formula	space group	system	theory	remark	result
In$_{0.3125}$Ga$_{0.6875}$As$_{0.5}$P$_{0.5}$–In$_{0.0625}$Al$_{0.3125}$Ga$_{0.625}$Sb heterointerface, coherently strained to (110)-oriented Ge	-	-	ML-HSE06 + spin-orbit coupling	this method failed a lab check	valence band offset E$_v$(In$_{0.3125}$Ga$_{0.6875}$As$_{0.5}$P$_{0.5}$) − E$_v$(In$_{0.0625}$Al$_{0.3125}$Ga$_{0.625}$Sb) -1.23 eV
MoCoRa$_2$O$_6$(210)	Fm-3m	-	ML-r²SCAN	-	surface energy per unit area 0.93 J/m²
Bi$_3$Mn$_8$Ca$_5$S$_{12}$O$_{12}$	Pm	-	ML-r2SCAN+U	-	B$_0$ 64 GPa
Pb$_2$Ca$_7$Ge$_7$F$_{48}$	R3	-	ML-r²SCAN	-	electron effective mass 4.0 m_e
InScTe$_3$	Pnma	In and Sc on each other's sites, charge: 0	ML-r²SCAN	-	swap energy ΔE$_{swap}$ for two nearby atoms 1.01 eV
Cu$_2$PbO$_3$	Pmmn	-	ML-r2SCAN+U+rVV10	-	shear modulus 23.0 GPa
Rh$_5$CoIr$_6$(121)	Immm	-	ML-r²SCAN	-	surface energy per unit area 2.46 J/m²
AgFe$_2$SbF$_{12}$	Iba2	-	ML-r2SCAN+U and HSE06	-	electronic part of the relative permittivity (ε$_{el}$) 2.32
glassy Ta-B (22 at.% B, balance Ta)	-	-	ML-r²SCAN	a learned potential made the glass; the modulus is about 15% above a fully relaxed glass's	elastic modulus 194 GPa
lanthanum tantalum silicon oxide glass (Ta/(La+Ta+Si) = 0.33, Si/(La+Ta+Si) = 0.21)	-	-	an ML model of a learned potential	-	density 6.09 g cm⁻³
PdCdSr$_3$O$_6$	R-3c	-	ML-HSE	-	electronic part of the relative permittivity (ε$_{el}$) 4.43
copper metasilicate	P4/mbm	-	ML-r2SCAN+U	-	shear modulus 32.5 GPa
In$_6$AlAg$_2$	C2/m	-	ML-r²SCAN	-	estimated energy band gap 0.00 eV
Sr6Ta3Ga2Ni3Ru6	Cm	-	ML-r²SCAN	-	B$_0$ 64 GPa
VSnZn$_2$O$_6$	R-3	-	ML-r2SCAN+U	-	m$_h$ 5.3 m_e
CrMn$_5$Ti$_3$Hf$_3$	I4/mmm	-	ML-r²SCAN	-	bare plasma frequency ω$_{pl}$ 2.67 eV
Ga$_{18}$Zn$_3$Ti$_9$Y$_2$	I4mm	-	ML-r²SCAN	-	bare plasma frequency ω$_{pl}$ 2.69 eV
ScWON glass (20.2 at.% Sc, 17.2 at.% W, 23.8 at.% O and 38.8 at.% N)	-	-	ML-r²SCAN	a learned potential made the glass	static dielectric constant 22.9
TaCr$_2$ in contact with aluminum nitride (000-1)	-	-	ML-r²SCAN	-	γ$_{int}$ 2.97 J/m²
Y$_2$CsAsS$_2$	P-3m1	-	ML-HSE	-	estimated energy band gap 1.18 eV
Pt$_3$Ni$_3$Nb$_2$	R32	-	ML-r²SCAN	-	estimated energy band gap 0.00 eV
PbHfO3	Pnma	(111) surface	ML-r2SCAN+rVV10	-	surface energy per unit area 1.24 J/m²
Bi$_2$Ni$_2$Mg(112)	P4/nmm	-	ML-RPBE	-	ΔE_CO* (RPBE) -1.42 eV
Cu(001) on TeO2(101) (paratellurite structure)	-	-	ML-r2SCAN+rVV10 with HSE06 band edges	-	electron barrier height 1.52 eV